{"compound": "MnRhMg6", "space_group": "Fm-3m", "system": "(111) face", "method": "ML-DFT (r2SCAN)", "surface energy [J/m²]": 0.95}
{"compound": "Ta2WC3", "space_group": "Immm", "system": "(105) surface", "method": "ML-DFT (r2SCAN)", "surface energy [J/m²]": 1.73}
{"compound": "SrPd2P2", "space_group": "I4/mmm", "system": "(105) face", "method": "ML-DFT (r2SCAN)", "surface energy [J/m²]": 0.86}
{"compound": "Sr2La2MgTi3O12", "space_group": "R-3m", "system": "(11-26) face", "method": "ML-DFT (r2SCAN)", "surface energy [J/m²]": 1.33}